According to ML-DFT-r2SCAN, SnSc (P-3m1, #164) has a G of 28.7 GPa.
At the ML-DFT-r2SCAN level, the Al–S exchange defect in Al2Y5S2 (Cmce, #64) (charge: 0) shows a close anti-site pair energy of 1.08 eV.